Output of a DFT surrogate for real and hypothetical materials.

Formula  Space group  Case  Method  Ionization potential [eV]
Cs3SbSe4(101) surface  No. 62  from the bulk band edges  ML-r2SCAN+rVV10  4.61
beta-ferrous sulfate(001) surface  -  from the bulk band edges  ML-r2SCAN+U  6.90
perovskite gadolinium scandate(001) surface  -  from the bulk band edges  ML-HSE06 hybrid DFT  6.63
Rb2U3ZrO12(01-15) surface  No. 166  from the bulk band edges  ML-HSE06 hybrid DFT  7.21
ZnNiF4(100) surface  No. 65  from the bulk band edges  ML-HSE06 hybrid DFT  9.67
NZP-type SrZr4(PO4)6(10-11) surface  -  from the bulk band edges  ML-HSE06 hybrid DFT  9.33
bismuth oxyfluoride(100) surface  No. 14  from the bulk band edges  ML-r2SCAN meta-GGA  6.63
BaTe3O8(310) surface  No. 15  from the bulk band edges  ML-HSE06 hybrid DFT  6.97
Sr2CaWO6(001) surface  No. 12  from the bulk band edges  ML-r2SCAN meta-GGA  3.90
LiTlF4(112) surface  No. 88  from the bulk band edges  ML-HSE06 hybrid DFT  10.89
KSrLaTi2ReO9(01-13) surface  No. 158  from the bulk band edges  ML-r2SCAN meta-GGA  4.01
ordered Hf1.2Zr0.8Si0.4Ge0.6N4(10-1) surface  No. 6  from the bulk band edges  ML-HSE06 hybrid DFT  5.15
palladium(II) bromide(211) surface  No. 58  from the bulk band edges  ML-r2SCAN+rVV10  6.31
ordered Mg0.5Hg0.5SO4(101) surface  No. 44  from the bulk band edges  ML-r2SCAN meta-GGA  7.98
lutetium niobate(100) surface  No. 44  from the bulk band edges  ML-r2SCAN+U  7.26
Ba3Na6Mg3SnI20  P21/c  (010) surface, from the bulk band edges  ML-r2SCAN+rVV10  5.89
double perovskite Sr2InTaO6(010) surface  -  from the bulk band edges  ML-HSE06 hybrid DFT  7.61
Cs3La3HfS8(01-12) surface  No. 166  from the bulk band edges  ML-HSE06 hybrid DFT  5.09
SiCaGeS4(112) surface  No. 82  from the bulk band edges  ML-HSE06 hybrid DFT  6.37
InCl3  R-3  (10-17) surface, from the bulk band edges  ML-HSE06 hybrid DFT  9.24
magnesium polonide(100) surface  No. 216  from the bulk band edges  ML-r2SCAN+rVV10  6.19
CsCoPO4·H2O(010) surface  No. 31  from the bulk band edges  ML-r2SCAN+U  4.52
In2GeS(110) surface  No. 122  from the bulk band edges  ML-r2SCAN meta-GGA  5.08
zinc germanium phosphide(110) surface  No. 122  from the bulk band edges  ML-HSE06 hybrid DFT  5.66
C7H4N3OTl(001) surface  No. 2  from the bulk band edges  ML-HSE06 hybrid DFT  5.76
cesium nickel bromide(20-21) surface  No. 194  from the bulk band edges  ML-r2SCAN+U+rVV10  6.53
MnBeCu4Ge2Se4S4(001) surface  No. 2  from the bulk band edges  ML-r2SCAN meta-GGA  5.27
SrMn2As2(301) surface  No. 139  from the bulk band edges  ML-HSE06 hybrid DFT  3.99
MgMnP2O7(100) surface  No. 14  from the bulk band edges  ML-r2SCAN meta-GGA  6.58
RaWF6(100) surface  No. 12  from the bulk band edges  ML-r2SCAN+U  5.79
MgSnAsP(010) surface  No. 24  from the bulk band edges  ML-HSE06 hybrid DFT  5.67
ordered Mg0.75Zn0.25S(210) surface  No. 215  from the bulk band edges  ML-HSE06 hybrid DFT  6.93